We used a machine-learned model to estimate what the named method would give for every value below; these are not calculations or measurements. Some random noise has been added.

Question: For a single Fe interstitial adjacent to Sb at a site normally held by O in θ-Al2O3, what is the neutral binding energy (referenced to the two isolated neutral defects, positive if pairing is favoured) in surrogate HSE06? Answer: 3.77 eV.
At the surrogate HSE06 level, the defect binding energy (pair and separate parts all uncharged, positive means bound) for a defect pair in zircon, ZrSiO4 with the Sb_O substitutional defect next to Au at a site normally held by Zr is 5.80 eV.
The surrogate HSE06 functional places the association energy (energy released on pairing, with all species neutral) for BAs (F-43m) with the Pt_B substitutional defect sitting right next to a single Ru interstitial at 1.1 eV.
Within surrogate HSE06, the binding energy (energy released when two neutral defects form a neutral pair) for As on the Mo sublattice paired with one Ti atom adsorbed on the sheet at nearest-neighbour distance in monolayer MoSe2 comes to 4.1 eV.
Our surrogate HSE06 estimate of the neutral complex binding energy for a substitutional Au atom adjacent to Ca at a site normally held by C in C (Fd-3m) is about 3.3 eV.
At the surrogate HSE06 level, the binding energy (separated minus paired, all defects neutral) for SiC (P63mc) with one Ni atom in place of a host Si atom sitting right next to an extra Au atom between lattice sites is about 3.6 eV.
According to surrogate HSE06, the neutral-pair binding energy (positive when the pair is more stable than its separate neutral parts) for the first-neighbour pair formed by Pt substituting for Ti and Cr occupying one Ti site in anatase TiO2 equals about 0.50 eV.
Within the surrogate HSE06 approximation, the defect-defect binding energy for a single Ru adatom and Ni occupying one W site in adjacent positions in the monolayer WSe2 lattice (remark: all defects neutral) takes the value 3.59 eV.
For a pair of adjacent defects in InP (F-43m) comprising Au on the In sublattice and Sc substituting for In, the binding energy (separated minus paired, all defects neutral) at the surrogate HSE06 level of theory is -0.01 eV.
For the defect-pair binding energy (all species neutral, positive for attraction) of vanadium at an interstitial site and the Re-on-Ga substitution in adjacent positions in the InGaZnO4 (P2/m) lattice, surrogate HSE06 yields 1.02 eV.
Note on the V_W defect in the first coordination shell of Br at a site normally held by S in monolayer WS2: defect binding energy (pair and separate parts all uncharged, positive means bound) with surrogate HSE06 is about 2.1 eV.
